- 6H-SiC(000-1) with a PdTe overlayer: ML-r2SCAN interface energy 1.16 J/m²
- 6H-SiC(0001) with an YZn3 overlayer: ML-r2SCAN interface energy 1.62 J/m²
- c-BN(001) with a HfSi overlayer: ML-r2SCAN interface energy 2.90 J/m²
- GaAs(110) with a ZrH overlayer: ML-r2SCAN interface energy -0.38 J/m²
- diamond(001) with a LaPb3 overlayer: ML-r2SCAN interface energy 4.04 J/m²
- 6H-SiC(0001) with a GdSi2 overlayer: ML-r2SCAN interface energy 1.52 J/m²
- HfNi2Ga on AlP(110): ML-r2SCAN interface energy 0.65 J/m²
- ZnO(10-10) with a VPt2 overlayer: ML-r2SCAN interface energy 1.32 J/m²
- AlSb(110) with a Tb overlayer: ML-r2SCAN interface energy -1.78 J/m²
- Si(110) with a ScZn overlayer: ML-r2SCAN interface energy -0.13 J/m²
- ZnO(10-10) with a MoSi2 overlayer: ML-r2SCAN interface energy 1.35 J/m²
- InGaP2(001) with an Au overlayer: ML-r2SCAN interface energy 0.44 J/m²